Q: What does ML-DFT-r2SCAN give for Li10Be5Si3Ge2Se20 in Pbca?
A: The rigidity modulus is 20.1 GPa.

Q: What does ML-r²SCANh give for MgV₄ZnO₁₂ in P4mm (remark: without LO-TO splitting)?
A: The highest-frequency Γ mode without LO–TO splitting is 1077 1/cm.

Q: What does ML-r²SCAN+rVV10 give for melt-quenched amorphous SiO₂-MgO-Al₂O₃ (41.6 mol% MgO and 12.4 mol% Al₂O₃, balance SiO₂) (remark: a learned potential made the glass)?
A: The E_form is -3.03 eV atom⁻¹.

Task: estimate the ML-r²SCAN+rVV10 with HSE06 band edges result for CuAu(101) deposited on BaF₂(111).
Answer: Schottky barrier height for electrons 3.85 eV

Q: What does ML-r²SCAN+rVV10 give for C₈H₂₀NiO₈ in P1̄?
A: The m_h is 13.6 m0.

Q: What does ML-r²SCAN+U give for K₂Ca(CuO)₂(P₂O₇)₂ in Cm?
A: The rigidity modulus is 24.1 GPa.

Task: estimate the ML-DFT-r2SCAN result for Pd₈CuP₂ in C2/m.
Answer: ΔE_f -0.37 eV atom⁻¹

Task: estimate the ML-DFT-r2SCAN result for a BaSrGd₂O₅(21̄5) slab in P1.
Answer: ionisation energy 4.10 eV

Q: What does ML-r²SCAN on a learned potential's paths give for Sr diffusing interstitially in SrRuO₄ in P2/c (ion charge: 2, path: the easiest)?
A: The diffusion energy barrier is 0.48 eV.

Q: What does ML-r²SCAN with HSE06 band edges give for an As-on-B antisite defect in B₈As₇P in F4̄3m (under the most favorable growth conditions for the defect) (remark: further charges may be stable)?
A: The formation energy (E_F = E_g/2) is 3.03 eV.

Q: What does ML-DFT-HSE06 give for Ra₃Sc₂TiSn₄O₁₅ in Cc?
A: The ion-clamped dielectric constant is 4.41.

Task: estimate the ML-r²SCAN+U result for Ba₄MgNi₃C₈O₂₄ in R3̄m (at a temperature of 300 K).
Answer: isotopically pure lattice thermal conductivity 1.84 W/(m·K)